non-crystalline Si-doped Ta2O5 (14 cation % Si) by ML-r2SCAN+rVV10 (remark: a learned potential made the glass) => energy of formation from the elements -3.01 eV per atom
amorphous Sn49Zr33Zn9In9 oxide by ML-r2SCAN+rVV10 (remark: a learned potential made the glass) => energy of formation from the elements -2.39 eV per atom
amorphous Si49Al42Ge9 oxide by ML-r2SCAN+rVV10 (remark: a learned potential made the glass) => energy of formation from the elements -2.90 eV per atom
amorphous yttrium-boron (72 at.% Y and 28 at.% B) by ML-DFT (r2SCAN) (remark: a learned potential made the glass) => energy of formation from the elements -0.05 eV per atom
non-crystalline Ti-Al-Hf-O (cation ratio Ti:Al:Hf = 54:28:18) by ML-r2SCAN+rVV10 (remark: a learned potential made the glass) => energy of formation from the elements -3.36 eV per atom
amorphous Sc67Zr26In7 oxide by ML-r2SCAN+rVV10 (remark: a learned potential made the glass) => energy of formation from the elements -3.63 eV per atom
non-crystalline B0.548C0.315N0.137:H (27 at.% H, 1.830 g/cm3) by ML-r2SCAN+rVV10 (remark: a learned potential made the glass) => energy of formation from the elements -0.06 eV per atom
amorphous Zr63Co37 at 2.298 g/cm³ by ML-r2SCAN+rVV10 (remark: a learned potential made the glass) => energy of formation from the elements 0.02 eV per atom
non-crystalline gallium-tin-silicon-selenium (32 at.% Ga, 29 at.% Sn, 11 at.% Si and 28 at.% Se) by ML-r2SCAN+rVV10 (remark: a learned potential made the glass) => energy of formation from the elements -0.16 eV per atom
amorphous Sn70Al12Zn11S7 oxide by ML-r2SCAN+rVV10 (remark: a learned potential made the glass) => energy of formation from the elements -1.90 eV per atom
amorphous Si90Cu10 oxide by ML-r2SCAN+rVV10 (remark: a learned potential made the glass) => energy of formation from the elements -2.87 eV per atom
amorphous Si59Mg37B4 oxide by ML-r2SCAN+rVV10 (remark: a learned potential made the glass) => energy of formation from the elements -2.96 eV per atom